{"formula": "Pm-3m KZnF3(100) on F-43m SiGe(110)", "xc": "ML-r2SCAN+rVV10", "remark": "this method failed a lab check", "work of separation [J/m²]": 0.89}
{"formula": "MgO (100) (Fm-3m) covered by Co2MnSi (111) (Fm-3m)", "xc": "ML-r2SCAN+rVV10", "remark": "this method failed a lab check", "work of separation [J/m²]": 1.44}